Machine-learning estimates, not calculations

| compound | space group | system | theory | result |
|---|---|---|---|---|
| HZO | Pc, monoclinic | F_{O}–Mn_{Zr}, chemically ordered alloy | estimated hybrid DFT (HSE06) | binding energy of the complex for (F_{O}-Mn_{Zr})^+ from F_{O}^+ + Mn_{Zr}^0 (energy released on pairing) 0.18 eV |
| o-hafnium oxide | Pca21, orthorhombic | Na_{Hf}–Ni_{i} | ML-estimated hybrid DFT (HSE06) | binding energy of the complex for neutral pair from neutral constituents (energy released on pairing) 5.51 eV |